Estimates, from a fitted model

ML-estimated elastic constant C11 [GPa]:
HfO, 399
Cs₃Ca₂I₇, 26.9
La3AlW3N10, 254
Sr₃YIr₂O₉, 208
Mn2.43Ca0.12Al1.98Fe0.47Si2.4Ge0.6O12, 295
BiCu₀.₉₂Mn₆.₀₈O₁₂, 235
MnAg, 116
YNi₂B₂Si, 283